Machine-learning estimates, not calculations

Formula  Theory  Work of separation [J/m²]
KErS2(0001) deposited on Bi2Te3(0001)  ML-predicted r²SCAN+rVV10  0.3
WB(001) deposited on TiSi2(010) (Cmcm)  ML-predicted r²SCAN+rVV10  4.14
CuMnAs(001) deposited on CoPt(100)  ML-predicted r²SCAN+rVV10  3.74
Ti(10-11) deposited on NbAs(103)  ML-predicted r²SCAN+rVV10  3.99